Estimates for ideal, clean interfaces

With estimated r²SCAN+rVV10, we obtain for cubic LaSb(100) on cubic TmMg(100) an interface separation energy of 1.59 J/m^2.
Calculations on hexagonal NbSe₂(0001) on orthorhombic CaAg(010) with estimated r²SCAN+rVV10 yield an interface separation energy of 1.89 J/m^2.
With estimated r²SCAN+rVV10, we obtain for fcc Cu(110) on NaCl-type HgPo(110) an interface separation energy of 2.17 J/m^2.
With estimated r²SCAN+rVV10, we obtain for tetragonal TaP(103) on tetragonal TeO₂(110) (remark: this method failed a lab check: work of separation) an interface separation energy of 1.05 J/m^2.
Calculations on cubic Pd₃Sn(100) on cubic Sc₃InN(100) with estimated r²SCAN+rVV10 yield an interface separation energy of 3.66 J/m^2.
With estimated r²SCAN+rVV10, we obtain for hexagonal Sr(0001) on rhombohedral Ga₂O₃(0001) (remark: this method failed a lab check: work of separation) an interface separation energy of 2.52 J/m^2.
With estimated r²SCAN+rVV10, we obtain for Pm-3m SrMg(110) on Fm-3m Pb(100) an interface separation energy of 1.26 J/m^2.
Calculations on face-centered cubic Pb(100) on rhombohedral AlF₃(011̄2) with estimated r²SCAN+rVV10 (remark: this method failed a lab check: work of separation) yield an interface separation energy of 0.25 J/m^2.
Calculations on Fm-3m Ni(111) on Cmcm NiB(010) with estimated r²SCAN+rVV10 yield an interface separation energy of 3.91 J/m^2.
Calculations on Fm-3m Ir(110) on P63/mmc Ru2B3(10-10) with estimated r²SCAN+rVV10 yield an interface separation energy of 4.97 J/m^2.
With estimated r²SCAN+rVV10, we obtain for cubic TiC(100) on cubic ScAl₃(100) an interface separation energy of 2.3 J/m^2.
With estimated r²SCAN+rVV10, we obtain for cubic HfN(100) on tetragonal ZnF₂(110) (remark: this method failed a lab check: work of separation) an interface separation energy of 1.71 J/m^2.
With estimated r²SCAN+rVV10, we obtain for the interface between Ca(111) and NaCl(001) (rock salt type) (remark: this method failed a lab check: a work of adhesion's change between two substrates) a work of interfacial separation per unit area of 0.23 J/m^2.
With estimated r²SCAN+rVV10, we obtain for cubic Nb₃Ge(111) on α-Th(111) an interface separation energy of 2.97 J/m^2.
With estimated r²SCAN+rVV10, we obtain for the interface between Pt(111) and ThO₂(110) (fluorite type) (remark: this method failed a lab check: a work of adhesion's change between two substrates) a work of interfacial separation per unit area of 1.33 J/m^2.
With estimated r²SCAN+rVV10, we obtain for hexagonal Sm(0001) on tetragonal LuVO₄(100) (remark: this method failed a lab check: work of separation) an interface separation energy of 2.11 J/m^2.
Calculations on face-centered cubic Pb(100) on orthorhombic CrB(010) with estimated r²SCAN+rVV10 yield an interface separation energy of 2.51 J/m^2.
Calculations on hexagonal Nb₅N₆(0001) on rhombohedral MgTiO₃(0001) with estimated r²SCAN+rVV10 (remark: this method failed a lab check: work of separation) yield an interface separation energy of 3.33 J/m^2.
Calculations on orthorhombic RuP₂(010) on orthorhombic CaSnO₃(001) with estimated r²SCAN+rVV10 yield an interface separation energy of 1.53 J/m^2.
With estimated r²SCAN+rVV10, we obtain for tetragonal K₂UO₄(001) on rhombohedral KSmS₂(101̄4) an interface separation energy of 0.66 J/m^2.
Calculations on α-W(110) on orthorhombic Pt₂Ge₃(201) with estimated r²SCAN+rVV10 yield an interface separation energy of 3.91 J/m^2.
With estimated r²SCAN+rVV10, we obtain for P63/mcm Hf5Al3N(10-10) on F-43m GaAs(110) (remark: this method failed a lab check: work of separation) an interface separation energy of 2.08 J/m^2.
Calculations on P213 RuSi(110) on C2/c ZrMo2O8(001) with estimated r²SCAN+rVV10 yield an interface separation energy of 1.18 J/m^2.
Calculations on cubic Co₂MnSi(110) on tetragonal Pb₂ZrTiO₆(110) [perovskite (100)] with estimated r²SCAN+rVV10 (remark: this method failed a lab check: work of separation) yield an interface separation energy of 1.44 J/m^2.
Calculations on hexagonal Sc₅Ge₃(101̄0) on tetragonal Zn₃P₂(100) with estimated r²SCAN+rVV10 (remark: this method failed a lab check: work of separation) yield an interface separation energy of 2.36 J/m^2.
With estimated r²SCAN+rVV10, we obtain for P21/c HfO2(111) on C2/m BiS2(10-1) an interface separation energy of 0.98 J/m^2.
Calculations on Ccce AuSn4(010) on Pm-3n Cr3Si(110) with estimated r²SCAN+rVV10 yield an interface separation energy of 3.06 J/m^2.
With estimated r²SCAN+rVV10, we obtain for the interface between Nb(110) and WO₂(100) (tugarinovite type) (remark: this method has passed no lab check, and failed one on pairs that react) a work of interfacial separation per unit area of 3.01 J/m^2.
Calculations on Fd-3m Ti2C(111) on Fm-3m Rh(110) with estimated r²SCAN+rVV10 yield an interface separation energy of 6.11 J/m^2.
With estimated r²SCAN+rVV10, we obtain for P6/mmm TaB2(10-12) on Pnma CaSc2O4(001) (remark: this method failed a lab check: work of separation) an interface separation energy of 1.94 J/m^2.
With estimated r²SCAN+rVV10, we obtain for P-3m1 Sb2Te(0001) on Pnna BiNbO4(010) (remark: this method failed a lab check: work of separation) an interface separation energy of 0.24 J/m^2.
Calculations on Pbam Ru5Si3(010) on Pm-3m FeCo(110) with estimated r²SCAN+rVV10 yield an interface separation energy of 4.3 J/m^2.